Approximate values: calculated results with some random noise added.

Approximate r²SCAN metastable transition level above valence band (0/-1) for N on O's site next to Si on La's site in hexagonal La2O3 (P-3m1): 4.1 eV.
For reference, the approximate HSE06 metastable transition level above valence band (0/-1) for the chlorine-fluorine pair (Cl_O–F_O) in α-Al2O3 (R-3c, No. 167) is about 7.30 eV.
For the germanium-hydrogen pair (Ge_Al–H_i) in w-AlN, we find the approximate r²SCAN metastable transition level above valence band (+2/+1) to be 2.3 eV.
The entry for the germanium-germanium pair (Ge_La–Ge_La) in A-type La2O3 (remark: some electrons of Ge_La–Ge_La(-4) may be the host's own; Ge_La–Ge_La(-4) may not be converged; the host may rearrange around Ge_La–Ge_La(-4)) records the approximate HSE06 metastable transition level above valence band (-3/-4) as 4.2 eV.
The approximate r²SCAN data give the metastable transition level above valence band (-1/-2) for the fluorine-hydrogen pair (F_O–H_i) in hafnon (HfSiO4) (remark: the host may rearrange around F_O–H_i(-2)) as about 5.50 eV.
We consider the silicon-vacancy pair (Si_Zr–V_Zr) in monoclinic ZrO2 (P21/c, No. 14), for which the approximate r²SCAN metastable transition level above valence band (-1/-2) is 1.57 eV.
For the metastable transition level above valence band (-3/-4) for interstitial O next to interstitial O in beta-Ga2O3 (C2/m) (remark: O_i–O_i(-4) may not be converged), the approximate r²SCAN value is about 2.36 eV.
Next is a missing oxygen atom in wurtzite BeO, where approximate r²SCAN puts the metastable transition level above valence band (-1/-2) at about 7.29 eV.
The predicted metastable transition level above valence band (0/-1) for a vacancy of Zr next to interstitial H in monoclinic ZrO2 (P21/c) (remark: the host may rearrange around v_Zr–H_i(0)), using approximate HSE06, is 1.4 eV.
For the metastable transition level above valence band (+3/+2) of the nitrogen-yttrium pair (N_O–Y_Zr) in m-ZrO2, approximate HSE06 yields 1.83 eV.
Here the metastable transition level above valence band (+1/0) for a carbon dopant on a boron site in c-BN is given by approximate PBE0 as 5.6 eV.
Density functional theory with approximate HSE06 puts the metastable transition level above valence band (+1/0) for the nitrogen-yttrium pair (N_O–Y_Zr) in monoclinic ZrO2 at 2.81 eV.
When a missing gallium atom in InGaZnO4 (P2/m, No. 10, chemically ordered alloy) (remark: v_Ga can rearrange into a lower defect) is treated with approximate HSE06, the metastable transition level above valence band (-2/-3) is about 0.91 eV.
Property: metastable transition level above valence band (-1/-2); system: the fluorine-fluorine pair (F_O–F_O) in wurtzite BeO; approximate HSE06 value: about 8.56 eV.
Within the approximate PBE0 approximation, the metastable transition level above valence band (0/-1) for a strontium dopant on a hafnium site in baddeleyite-type HfO2 (remark: the host may rearrange around Sr_Hf(0)) takes the value about 1.6 eV.
As for the chlorine-strontium pair (Cl_O–Sr_Zr) in monoclinic ZrO2 (P21/c, No. 14) (remark: Cl_O–Sr_Zr(+1) has rearranged away from the named sites; the host may rearrange around Cl_O–Sr_Zr(+1)), the metastable transition level above valence band (+1/0) with approximate r²SCAN comes out at about 0.9 eV.
Estimated metastable transition level above valence band (0/-1) for the carbon-zinc pair (C_O–Zn_Al) in α-Al2O3 (R-3c, No. 167) (approximate r²SCAN): about 2.19 eV.
